crystal & theory & remark & φBn [eV] \\
\hline
PdCu on an InAlAs2(001) substrate & ML-r²SCAN with HSE06 band edges & this method failed a lab check & 0.61 \\
MnSi on an AlN(0001) substrate & ML-r²SCAN with HSE06 band edges & this method failed a lab check & 2.29 \\
PtSn2 on InAlP2(001) & ML-r²SCAN with HSE06 band edges & this method failed a lab check & 1.26 \\
MoSi2 on α-Ga2O3(0001) & ML-r²SCAN with HSE06 band edges & this method failed a lab check & 0.57 \\
TiH2 on an O-terminated diamond(110) substrate & ML-r²SCAN with HSE06 band edges & this method failed a lab check & 3.41 \\
ZrB12 on an InAs(001) substrate & ML-r²SCAN with HSE06 band edges & this method failed a lab check & -0.49 \\
MgPd on a β-Ga2O3(100) substrate & ML-r²SCAN with HSE06 band edges & this method failed a lab check & 0.15 \\
Pd2B on a BAs(001) substrate & ML-r²SCAN with HSE06 band edges & this method failed a lab check & 1.38 \\